Estimates, from a fitted model

# ML-estimated ΔH_f [eV atom⁻¹]; ML-estimated Debye temperature Θ_D [K]; ML-estimated highest Raman-active frequency [cm⁻¹]
Ti₅Pb₃ (#193), -0.28 219 270
Dy3Y2InCl10, -2.21 211 310
NiSe₆O₁₃, -0.90 301 900
ZrMnO₄, -2.83 624 750
EuCrF₅, -3.55 329 590
Ca₃Sb₄, -0.87 239 220
YNb₂, 0.00 201 230
CuSi (Pnma), -0.05 436 390
Co₂GeO (#225), -0.65 399 430
CrSe3, -0.49 228 300
Mg₂N, -0.71 572 520
Rb₃Pb, -0.16 95.0 110
RbCaCl₃, -2.62 230 260
Ag₅Ge₃, 0.06 224 200
C₃N (#65), 0.19 517 2100
Rb₂MnBrCl₃, -1.95 188 240